Estimated by a model fitted to DFT

Task: estimate the ML-estimated r²SCAN+rVV10 result for a NiSb2 (010)/As2Se3 (010) junction (remark: this method failed a lab check: work of separation).
Answer: work of separation per unit area 0.3 J m⁻²

Q: What does ML-estimated r²SCAN+rVV10 give for an Ir3Si (001)/ScPd3 (110) junction?
A: The work of separation per unit area is 3.8 J m⁻².

Task: estimate the ML-estimated r²SCAN+rVV10 result for CuZn (110) bonded to ZrSiO4 (100) (zircon structure) (remark: this method failed a lab check: a work of adhesion's change between two substrates).
Answer: interface separation energy 0.8 J m⁻²

Task: estimate the ML-estimated r²SCAN+rVV10 result for an IrO2 (110)/NbIr3 (100) junction.
Answer: work of separation per unit area 4 J m⁻²

Task: estimate the ML-estimated r²SCAN+rVV10 result for a DyH2 (111)/CsN3 (112) junction (remark: this method failed a lab check: work of separation).
Answer: work of separation per unit area 0.6 J m⁻²

Task: estimate the ML-estimated r²SCAN+rVV10 result for a RuAl (110)/ScAl3 (110) junction.
Answer: work of separation per unit area 4.1 J m⁻²

Task: estimate the ML-estimated r²SCAN+rVV10 result for Fm-3m ScAs(100) on R-3m Ba3V2O8(01-12) (remark: this method failed a lab check: work of separation).
Answer: work of separation per unit area 0.9 J m⁻²

Q: What does ML-estimated r²SCAN+rVV10 give for a SrTa2O6 (100)/SrO (100) junction?
A: The work of separation per unit area is 0.9 J m⁻².

Task: estimate the ML-estimated r²SCAN+rVV10 result for a Zr3AlN (001)/Ge (111) junction (remark: this method failed a lab check: work of separation).
Answer: work of separation per unit area 2.4 J m⁻²

Task: estimate the ML-estimated r²SCAN+rVV10 result for a TaNi3 (001)/RuB2 (110) junction.
Answer: work of separation per unit area 4.5 J m⁻²

Q: What does ML-estimated r²SCAN+rVV10 give for Sr (001) bonded to GeO2 (101) (rutile structure) (remark: this method failed a lab check: a work of adhesion's change between two substrates)?
A: The interface separation energy is 3.3 J m⁻².

Q: What does ML-estimated r²SCAN+rVV10 give for a RuTe2 (111)/hexagonal BN (0001) junction?
A: The work of separation per unit area is 0.3 J m⁻².

Task: estimate the ML-estimated r²SCAN+rVV10 result for Nb (110) bonded to Mo2N (100) (anti-anatase structure) (remark: this method has passed no lab check, and failed one on pairs that react).
Answer: interface separation energy 4.1 J m⁻²

Task: estimate the ML-estimated r²SCAN+rVV10 result for an YSi (111)/YPtSb (110) junction (remark: this method failed a lab check: work of separation).
Answer: work of separation per unit area 1.9 J m⁻²

Task: estimate the ML-estimated r²SCAN+rVV10 result for a Mo2GaC (0001)/IrO2 (101) junction.
Answer: work of separation per unit area 5 J m⁻²

Q: What does ML-estimated r²SCAN+rVV10 give for an In (101)/Co2FeSi (100) junction?
A: The work of separation per unit area is 2.7 J m⁻².

Task: estimate the ML-estimated r²SCAN+rVV10 result for a CaAg (010)/NbGa3 (112) junction.
Answer: work of separation per unit area 1.7 J m⁻²

Q: What does ML-estimated r²SCAN+rVV10 give for P4/mmm SrNb4O6(001) on P41212 Ti5Si4(001)?
A: The work of separation per unit area is 1.9 J m⁻².

Task: estimate the ML-estimated r²SCAN+rVV10 result for an YbIn (110)/Ho (0001) junction.
Answer: work of separation per unit area 2.1 J m⁻²

Q: What does ML-estimated r²SCAN+rVV10 give for a ZrSi2 (001)/rhombohedral GeTe (11-20) junction (remark: this method failed a lab check: work of separation)?
A: The work of separation per unit area is 1.2 J m⁻².

Q: What does ML-estimated r²SCAN+rVV10 give for a CuInTe2 (110)/RbTbS2 (10-14) junction?
A: The work of separation per unit area is 0.5 J m⁻².

Q: What does ML-estimated r²SCAN+rVV10 give for a RuB2 (100)/Ba2ZnN2 (101) junction (remark: this method failed a lab check: work of separation)?
A: The work of separation per unit area is 0.9 J m⁻².

Task: estimate the ML-estimated r²SCAN+rVV10 result for an Al (100)/SnSe (111) (Cmcm) junction (remark: this method failed a lab check: work of separation).
Answer: work of separation per unit area 0.9 J m⁻²

Task: estimate the ML-estimated r²SCAN+rVV10 result for a MnSe (100)/Si (100) junction.
Answer: work of separation per unit area 1.4 J m⁻²

Task: estimate the ML-estimated r²SCAN+rVV10 result for a TaRu (101)/TiN (100) junction.
Answer: work of separation per unit area 3.4 J m⁻²

Task: estimate the ML-estimated r²SCAN+rVV10 result for Ta (110) bonded to W-ended W2B (001) (CuAl2 structure) (remark: this method has passed no lab check, and failed one on pairs that react).
Answer: interface separation energy 6.1 J m⁻²

Task: estimate the ML-estimated r²SCAN+rVV10 result for a BaAu2O4 (101)/MgF2 (110) junction.
Answer: work of separation per unit area 0.8 J m⁻²

Q: What does ML-estimated r²SCAN+rVV10 give for a CuAu (110)/BaSb2O6 (11-20) junction (remark: this method failed a lab check: work of separation)?
A: The work of separation per unit area is 1.2 J m⁻².

Task: estimate the ML-estimated r²SCAN+rVV10 result for a LiZn (100)/Pd (100) junction.
Answer: work of separation per unit area 3.5 J m⁻²

Q: What does ML-estimated r²SCAN+rVV10 give for a MoSi2 (001)/Hf3Si2 (111) junction?
A: The work of separation per unit area is 3.6 J m⁻².

Q: What does ML-estimated r²SCAN+rVV10 give for a Mg (10-10)/TiGa3 (112) junction?
A: The work of separation per unit area is 1.7 J m⁻².

Task: estimate the ML-estimated r²SCAN+rVV10 result for a TaSb2 (001)/NiGe (001) junction.
Answer: work of separation per unit area 2.7 J m⁻²